Surrogate-model predictions

SrTiO<sub>3</sub>(100) grown on ε-GaSe(0001) by ML-estimated r2SCAN+rVV10 => work of separation W<sub>sep</sub> 0.35 J m-2
TmIn<sub>3</sub>(100) grown on YSb(100) by ML-estimated r2SCAN+rVV10 => work of separation W<sub>sep</sub> 1.6 J m-2
Pt<sub>2</sub>Si<sub>3</sub>(0001) grown on FeF<sub>2</sub>(001) by ML-estimated r2SCAN+rVV10 (remark: this method failed a lab check: work of separation) => work of separation W<sub>sep</sub> 1.45 J m-2
P21/m Nb2Se3(10-1) on R-3m PtCoO2(0001) by ML-estimated r2SCAN+rVV10 => work of separation W<sub>sep</sub> 2.88 J m-2
Fe<sub>4</sub>N(100) grown on MgTe(11-20) by ML-estimated r2SCAN+rVV10 (remark: this method failed a lab check: work of separation) => work of separation W<sub>sep</sub> 1.33 J m-2
CoPt(100) grown on ZrB<sub>12</sub>(100) by ML-estimated r2SCAN+rVV10 => work of separation W<sub>sep</sub> 4.5 J m-2
CeO<sub>2</sub>(111) grown on ZnPdF<sub>6</sub>(0001) by ML-estimated r2SCAN+rVV10 => work of separation W<sub>sep</sub> 0.86 J m-2
Fd-3m ZrW2(111) on Fm-3m Cu(111) by ML-estimated r2SCAN+rVV10 => work of separation W<sub>sep</sub> 4.17 J m-2
Ti<sub>3</sub>B<sub>4</sub>(001) grown on MgB<sub>2</sub>(10-10) by ML-estimated r2SCAN+rVV10 => work of separation W<sub>sep</sub> 5.28 J m-2
Zr(10-11) grown on SrMg<sub>2</sub>N<sub>2</sub>(0001) by ML-estimated r2SCAN+rVV10 (remark: this method failed a lab check: work of separation) => work of separation W<sub>sep</sub> 1.99 J m-2
film of Ni(111) on LaScO<sub>3</sub>(010) by ML-estimated r2SCAN+rVV10 (remark: this method failed a lab check: a work of adhesion's change between two substrates) => work of separation W<sub>sep</sub> 1.44 J m-2
YRh<sub>2</sub>(111) grown on ScPt(111) by ML-estimated r2SCAN+rVV10 => work of separation W<sub>sep</sub> 3.3 J m-2
R-3m MgCN2(01-12) on P4/nmm BaHCl(001) by ML-estimated r2SCAN+rVV10 => work of separation W<sub>sep</sub> 0.3 J m-2
film of AgMg(110) on IrO<sub>2</sub>(101) by ML-estimated r2SCAN+rVV10 (remark: this method has passed no lab check, and failed one on pairs that react) => work of separation W<sub>sep</sub> 2.77 J m-2
MnO<sub>2</sub>(101) grown on CsO(010) by ML-estimated r2SCAN+rVV10 => work of separation W<sub>sep</sub> 1.05 J m-2
PdAs<sub>2</sub>(110) grown on Rb<sub>2</sub>TeCl<sub>6</sub>(110) by ML-estimated r2SCAN+rVV10 (remark: this method failed a lab check: work of separation) => work of separation W<sub>sep</sub> 0.3 J m-2
ErMg(110) grown on HfPdSn(100) by ML-estimated r2SCAN+rVV10 (remark: this method failed a lab check: work of separation) => work of separation W<sub>sep</sub> 2.48 J m-2
hexagonal Si<sub>3</sub>N<sub>4</sub>(10-10) grown on perovskite CaSnO<sub>3</sub>(001) by ML-estimated r2SCAN+rVV10 => work of separation W<sub>sep</sub> 2.12 J m-2
Cmcm VB(010) on Pm-3m ScPt3(100) by ML-estimated r2SCAN+rVV10 => work of separation W<sub>sep</sub> 4.99 J m-2
TiSi<sub>2</sub>(001) [Fddd] grown on Cu<sub>2</sub>O(110) by ML-estimated r2SCAN+rVV10 (remark: this method failed a lab check: work of separation) => work of separation W<sub>sep</sub> 2.56 J m-2
LaSb(100) grown on ZnSiN<sub>2</sub>(010) by ML-estimated r2SCAN+rVV10 (remark: this method failed a lab check: work of separation) => work of separation W<sub>sep</sub> 1.1 J m-2
CsCuO(100) grown on LiZnN(110) by ML-estimated r2SCAN+rVV10 => work of separation W<sub>sep</sub> 0.84 J m-2
cubic La(111) grown on LaMg<sub>2</sub>(111) by ML-estimated r2SCAN+rVV10 => work of separation W<sub>sep</sub> 1.89 J m-2
Ni<sub>3</sub>C(01-12) grown on Ta<sub>5</sub>N<sub>6</sub>(0001) by ML-estimated r2SCAN+rVV10 => work of separation W<sub>sep</sub> 4 J m-2
CuZn(110) on Sr-ended SrVO3(001) (cubic perovskite structure) by ML-estimated r2SCAN+rVV10 (remark: this method has passed no lab check, and failed one on pairs that react) => work of separation W<sub>sep</sub> 0.96 J m-2
Ti<sub>3</sub>AlN(100) grown on B<sub>13</sub>C<sub>2</sub>(0001) by ML-estimated r2SCAN+rVV10 => work of separation W<sub>sep</sub> 3.97 J m-2
TbVO<sub>4</sub>(110) grown on AlN(10-10) by ML-estimated r2SCAN+rVV10 => work of separation W<sub>sep</sub> 1.74 J m-2
NiB(110) grown on In(101) by ML-estimated r2SCAN+rVV10 => work of separation W<sub>sep</sub> 2.42 J m-2
Ag(110) grown on BaNb<sub>4</sub>O<sub>6</sub>(100) by ML-estimated r2SCAN+rVV10 => work of separation W<sub>sep</sub> 1.83 J m-2
CoPt(100) grown on Cu(110) by ML-estimated r2SCAN+rVV10 => work of separation W<sub>sep</sub> 3.74 J m-2
Ag(100) grown on tetragonal ZrO<sub>2</sub>(100) by ML-estimated r2SCAN+rVV10 (remark: this method failed a lab check: work of separation) => work of separation W<sub>sep</sub> 0.85 J m-2
Ru(0001) grown on GdNbO<sub>4</sub>(010) by ML-estimated r2SCAN+rVV10 (remark: this method failed a lab check: work of separation) => work of separation W<sub>sep</sub> 1.13 J m-2